monoclinic Au6CuZn2 (C2/m) by ML-r2SCAN -> reflectivity for light of wavelength 650 nm 89 %
monoclinic K3O3SV (P21/m) by ML-r2SCAN shifted to the HSE06 gap -> ideal solar cell efficiency for a 0.5 μm thick absorber with direct absorption only 0 %
Pd(PO4)(OH) (P-1), at 300 K by ML-r2SCAN -> median free path of the heat carriers 57 nm
Cs3LiZrTl2Se7 (P21/m) by ML-r2SCAN + spin-orbit coupling -> valence-band spin-splitting constant 0.000 eV Å
TlAgCo2Cl6 (C2/c) by ML-r2SCAN+U+rVV10 -> maximum sphere-projected spin moment 2.6 Bohr magnetons
orthorhombic Ba2MnSe5Zr (Cmc21), at 300 K by ML-r2SCAN+rVV10 -> four-phonon share of heat-carrying phonon scattering in per cent 9
triclinic In6O20P4Sr (P-1), In-on-Sr antisite defect (In_Sr), in the growth that favours it most by ML-r2SCAN with HSE06 band edges (remark: further charges may be stable) -> ΔEf(q = +1) with the Fermi energy at the VBM -2.1 eV
ScNi4Ir (F-43m) by ML-r2SCAN -> Im ε_inter at ħω = 1.5 eV 34
rhombohedral HfO6Rh2Zn (R3) by ML-r2SCAN -> abs(dh) 4.4 pC/N
orthorhombic Br2H8N4O12Pt (Pnnm) by ML-HSE06 -> electronic contribution to the polarizability 26 Å³ per formula unit
TlSc13Te20 (P42/mcm) by ML-r2SCAN+rVV10 -> estimated SOC-corrected band gap 0.1 eV
spinel CdLa2Se4 by ML-r2SCAN+rVV10 -> estimated minimum direct energy gap 0.9 eV